{"formula": "ordered Y₃Si₀.₅Sn₁.₅Se", "sg": "C2/m", "xc": "ML-DFT (r2SCAN)", "Debye temperature [K]": 293}
{"formula": "Ba₂UO₁₀P₂", "sg": "P1̄", "xc": "ML-DFT (r2SCAN)", "Debye temperature [K]": 276}
{"formula": "Sn₈AuPd₆", "sg": "R3̄", "xc": "ML-DFT (r2SCAN)", "Debye temperature [K]": 219}
{"formula": "Ba2Au3Sn", "sg": "Pmm2", "xc": "ML-DFT (r2SCAN)", "Debye temperature [K]": 152}
{"formula": "Ag₃Pd₂La₃", "sg": "Cmcm", "xc": "ML-DFT (r2SCAN)", "Debye temperature [K]": 164}
{"formula": "Ba2RaLa6O12", "sg": "Pnma", "xc": "ML-DFT (r2SCAN)", "Debye temperature [K]": 316}
{"formula": "Al₁₂Rh₄Eu₃", "sg": "P6₃/mmc", "xc": "ML-DFT (r2SCAN)", "Debye temperature [K]": 453}
{"formula": "Si₁₅C₁₆P", "sg": "Pm", "xc": "ML-DFT (r2SCAN)", "Debye temperature [K]": 1036}
{"formula": "ZrTbAs", "sg": "P6̄m2", "xc": "ML-r2SCAN+rVV10", "Debye temperature [K]": 313}
{"formula": "Ni₇Cu₂₁Ga₆Al₂Ba₁₂", "sg": "R3̄m", "xc": "ML-DFT (r2SCAN)", "Debye temperature [K]": 208}
{"formula": "AlSiPdRu", "sg": "C2/m", "xc": "ML-DFT (r2SCAN)", "Debye temperature [K]": 447}
{"formula": "Fe₅ScSi₄", "sg": "P4/mmm", "xc": "ML-DFT (r2SCAN)", "Debye temperature [K]": 648}
{"formula": "Ga₂Ni₃Mg", "sg": "P6/mmm", "xc": "ML-DFT (r2SCAN)", "Debye temperature [K]": 444}
{"formula": "Ni2SiTe4", "sg": "R3m", "xc": "ML-r2SCAN+rVV10", "Debye temperature [K]": 209}
{"formula": "LuGe (lutetium monogermanide)", "sg": "Cmcm", "xc": "ML-DFT (r2SCAN)", "Debye temperature [K]": 300}
{"formula": "Sc4RhCu2Ru", "sg": "R-3m", "xc": "ML-DFT (r2SCAN)", "Debye temperature [K]": 362}
{"formula": "Cu7Sn12Pd14", "sg": "R-3m", "xc": "ML-DFT (r2SCAN)", "Debye temperature [K]": 232}
{"formula": "Zn6In3Au4F8", "sg": "Pc", "xc": "ML-DFT (r2SCAN)", "Debye temperature [K]": 200}
{"formula": "Zn₂Au₂La", "sg": "Cmcm", "xc": "ML-r2SCAN+rVV10", "Debye temperature [K]": 163}
{"formula": "BiPt₂Sb", "sg": "C2/m", "xc": "ML-DFT (r2SCAN)", "Debye temperature [K]": 182}
{"formula": "Au₁₂Ag₇Y₂", "sg": "P6̄", "xc": "ML-DFT (r2SCAN)", "Debye temperature [K]": 169}
{"formula": "C₆H₂₆N₄O₁₀S₂", "sg": "P1̄", "xc": "ML-r2SCAN+rVV10", "Debye temperature [K]": 408}
{"formula": "LiYSi4", "sg": "P-6m2", "xc": "ML-DFT (r2SCAN)", "Debye temperature [K]": 460}
{"formula": "Pt₆Cu₅Zn₆Hf₃", "sg": "Cmmm", "xc": "ML-DFT (r2SCAN)", "Debye temperature [K]": 288}
{"formula": "CdHPO₃ (cadmium phosphite)", "sg": "R3̄", "xc": "ML-DFT (r2SCAN)", "Debye temperature [K]": 339}
{"formula": "Sn₃NiFeCa", "sg": "P6̄m2", "xc": "ML-r2SCAN+rVV10", "Debye temperature [K]": 269}
{"formula": "Pd₁₂BiCu₃Mg₉La₁₀", "sg": "P4/mmm", "xc": "ML-DFT (r2SCAN)", "Debye temperature [K]": 216}
{"formula": "Pb6YO7Br", "sg": "Cmcm", "xc": "ML-r2SCAN+rVV10", "Debye temperature [K]": 178}
{"formula": "Pd₉WMg₂", "sg": "P4/mmm", "xc": "ML-DFT (r2SCAN)", "Debye temperature [K]": 335}
{"formula": "GaIr₄Er₂Ge₃", "sg": "P6̄2m", "xc": "ML-DFT (r2SCAN)", "Debye temperature [K]": 248}
{"formula": "Mo₂MnNaO₈", "sg": "P2/c", "xc": "ML-r2SCAN+U", "Debye temperature [K]": 397}
{"formula": "Pd₇Tb₃Ge₄", "sg": "C2/m", "xc": "ML-DFT (r2SCAN)", "Debye temperature [K]": 284}